Ca2GaVO6 in I4/m, vanadium on the Ga site
functional: ML-DD-RSH-CAM
remark: further charges may be stable
transition level above valence band (+1/0): 2.68 eV

Ga4SiO8 in C2/m, Cl at an interstitial site (Cl_i)
functional: an ML model of the study of a defect (r2SCAN, against HSE06's band edges)
remark: further charges may be stable
defect's formation energy in mid-gap, under the growth that favours it: 3.43 eV

HfW4O (331) surface in C2/c
functional: ML-r2SCAN+rVV10
work function: 4.19 eV

Mg6In5Ga9Sn4 (10-1) surface in Pm
functional: ML-r2SCAN
work function: 4.03 eV